Machine-learning estimates, not calculations

formula, functional, remark, work of separation [J/m²]
Bi (0001)/Si-terminated FeSi-structured CoSi (111), estimated r2SCAN+rVV10, "this method has passed no lab check, and failed one on pairs that react", 1.4
R-3m PdCoO2(01-15) on Fm-3m Al(100), estimated r2SCAN+rVV10, -, 3.8
film of α-Al (110) on trigonal Co₂AlSi₂ (0001), estimated r2SCAN+rVV10, -, 2.2
film of tetragonal YSi₂ (101) on B2 PrMg (110), estimated r2SCAN+rVV10, -, 2.2
film of hexagonal Pr (0001) on hexagonal Hf₃Al₃C₅ (0001), estimated r2SCAN+rVV10, -, 2.5
film of bcc Li (110) on cubic FeCo (110), estimated r2SCAN+rVV10, -, 2.2
Fd-3m Ge(111) on Pnma YCuS2(001), estimated r2SCAN+rVV10, -, 0.8
film of orthorhombic IrGe (001) on cubic TlBr (110), estimated r2SCAN+rVV10, this method failed a lab check: work of separation, 0.7
film of rhombohedral SrCN₂ (011̄2) on monoclinic LaTaO₄ (001), estimated r2SCAN+rVV10, -, 1.4
film of cubic NbC (100) on tetragonal SrHCl (001), estimated r2SCAN+rVV10, this method failed a lab check: work of separation, 0.3
film of trigonal IrGe₄ (0001) on hexagonal K₃Bi (101̄0), estimated r2SCAN+rVV10, this method failed a lab check: work of separation, 1
film of α-W (100) on tetragonal Ta₂Si (211), estimated r2SCAN+rVV10, -, 5.2
film of tetragonal Nb₅Se₄ (110) on hexagonal Ru (101̄0), estimated r2SCAN+rVV10, -, 2.8
P-3m1 PtTe2(0001) on P63/mmc PtSb(10-10), estimated r2SCAN+rVV10, -, 0.5
film of orthorhombic ZrSi (111) on tetragonal Co₂B (101), estimated r2SCAN+rVV10, -, 3.7
film of hexagonal NbN (101̄0) on hexagonal Ti₂GaC (0001), estimated r2SCAN+rVV10, -, 4.6
Al (001)/andalusite-structured Al₂SiO₅ (001), estimated r2SCAN+rVV10, this method failed a lab check: a work of adhesion's change between two substrates, 0.8
Ir (111)/aluminium diboride-structured YB₂ (101̄1), estimated r2SCAN+rVV10, "this method has passed no lab check, and failed one on pairs that react", 4.2
film of cubic ZrMo₂ (100) on antifluorite Na₂O (110), estimated r2SCAN+rVV10, this method failed a lab check: work of separation, 2.1
film of C49 ZrSi₂ (010) on monoclinic NbTe₂ (101̄), estimated r2SCAN+rVV10, -, 1.5
film of trigonal Tm₂O₂S (0001) on cubic CdTe (110), estimated r2SCAN+rVV10, -, 0.3
film of cubic Ir (111) on cubic AlAs (110), estimated r2SCAN+rVV10, this method failed a lab check: work of separation, 2.8
film of cubic C (110) on orthorhombic K₂PtS₂ (001), estimated r2SCAN+rVV10, -, 0.6
film of orthorhombic AgCuS (010) on monoclinic ZnAs₂ (100), estimated r2SCAN+rVV10, -, 0.9
P21/m HfTe3(001) on P63/mmc RhTe(10-10), estimated r2SCAN+rVV10, -, 0.4
Sb (0001)/V-terminated A15-structured V₃Si (001), estimated r2SCAN+rVV10, "this method has passed no lab check, and failed one on pairs that react", 2.2
film of WC-type ZrTe (101̄0) on tetragonal CuAl₂ (101), estimated r2SCAN+rVV10, -, 0.8
film of tetragonal BaNb₄O₆ (100) on rhombohedral RbLuSe₂ (101̄1), estimated r2SCAN+rVV10, this method failed a lab check: work of separation, 1.1
film of NaCl-type NdTe (100) on cubic InAs (100), estimated r2SCAN+rVV10, this method failed a lab check: work of separation, 1.2
film of bcc Nb (100) on orthorhombic BaPd (010), estimated r2SCAN+rVV10, -, 1.7
film of tetragonal CdAs₂ (110) on tetragonal Ca₄As₂O (001), estimated r2SCAN+rVV10, -, 1.1
film of cubic LaCd (110) on cubic Mg₂Ge (110), estimated r2SCAN+rVV10, this method failed a lab check: work of separation, 1.5